Output of a DFT surrogate for known or invented materials:

GaAs0.3125P0.6875/Hg0.25Cd0.75S on InP(001) was studied in ML-HSE06 + SOC (remark: this method failed a lab check), where its conduction band step from GaAs0.3125P0.6875 to Hg0.25Cd0.75S equals -0.6 eV.
the In0.375Al0.0625Ga0.5625As/GaAs heterojunction grown on Zn0.125Cd0.875Se(001) was studied in ML-HSE06 + SOC (remark: this method failed a lab check), where its conduction band step from In0.375Al0.0625Ga0.5625As to GaAs equals 0.1 eV.